In4SbAs3 datasheet
ML-estimated band gap (typ.): 0.18 eV